Output of a DFT surrogate for possibly hypothetical materials (not simulated directly):

- intermetallic CuZn2Ga (space group Fm-3m): ML-r²SCAN ΔHf 0.07 eV per atom
- Ca23NiSi4O32 (space group Cmmm): ML-HSE06 ΔHf -2.96 eV per atom
- Sr2Y2TiZnS8 (space group P312): ML-r²SCAN ΔHf -1.98 eV per atom
- LiMgHfNbO6 (space group Pc): ML-r²SCAN ΔHf -3.10 eV per atom